{"formula": "CaBi2ZrS6", "sg": "C2/m", "case": "Sn on Bi's site", "xc": "ML-HSE", "remark": "further charges may be stable", "transition level above valence band (+1/0) [eV]": 1.0}
{"formula": "sodium selenide", "sg": "Fm-3m", "case": "Na self-interstitial (Na_i)", "xc": "ML-DD-RSH-CAM", "remark": "further charges may be stable", "transition level above valence band (+1/0) [eV]": 4.2}